Estimates, from a fitted model

compound | ML-estimated index of refraction
rubidium copper trifluoride (RbCuF3) is 1.6
B3Cu4NaO9 is 1.9
Sb1.88EuCd0.7Ge0.12 is 3.6
HKNSe4 is 2.4
F2 is 1.4
Nb0.63Ta0.37BO4 is 2.3
BaGeP2S8 is 2.2
Al0.8Ga0.2N is 2.1
BiCr2KO8 is 2.2
Ba2Br5ErS is 1.9
BrFK6O8S2 is 1.5
Fd-3m Si0.85Sn0.15 is 3.8
Ca0.3069Cd0.0031Sr0.38Ba0.31F2 is 1.5
VH5CO3 is 1.6
P4/nmm RbCaAs0.95Ce0.05 is 2.6
AsEuSe3 is 3.2